A fitted model's guesses for real and hypothetical materials

We ran ML-r2SCAN on the La-Rh-Zn compound La₅RhZn₄ (P4/mmm) and found that its formation energy per atom is -0.40 eV atom⁻¹.
When fluorine substituting for oxygen (F(O)) in bismuth selenite (P2₁/c) is calculated with ML-HSE06 (remark: further charges may be stable), the (+/0) charge transition level above the VBM is 2.50 eV.
We ran an ML model of a dielectric-dependent hybrid + spin-orbit coupling on the Na₀.₅K₀.₅TaO₃–SrHf₀.₅Zr₀.₅O₃ heterointerface, pseudomorphic on SrTiO₃(001) (remark: this method failed a lab check) and found that its conduction band offset Ec(SrZr₀.₅Hf₀.₅O₃) − Ec(K₀.₅Na₀.₅TaO₃) is 2.00 eV.
We ran ML-HSE06 + spin-orbit coupling on the InP₀.₆₂₅As₀.₃₇₅–Al₀.₆₂₅Ga₀.₃₇₅As₀.₁₂₅Sb₀.₈₇₅ heterointerface, pseudomorphic on InAs(110) (remark: this method failed a lab check) and found that its valence band offset Ev(InAs₀.₃₇₅P₀.₆₂₅) − Ev(Al₀.₆₂₅Ga₀.₃₇₅As₀.₁₂₅Sb₀.₈₇₅) is -0.49 eV.